Values estimated by a neural network.

Crystal; Space group; System; Method; Remark; Result
ReAl2Sn; P21/c; -; ML-DFT (r2SCAN); -; B 122 GPa
Ca₂Al₇InSb₄O₂₄; P3m1; at 300 K; ML-DFT (r2SCAN); -; median relaxation time τ of the heat carriers 6 ps
amorphous Si58Ge36Co6 oxynitride with 47% N; -; -; ML-r2SCAN+rVV10; a learned potential made the glass; average distance between bonded atoms 1.78 Å
rhombohedral InSe (0001)/cubic K₂Pt (110) interface, coincidence cell 3; -; -; ML-r2SCAN+rVV10; -; shortest nearest-neighbour distance across the interface 3.1 Å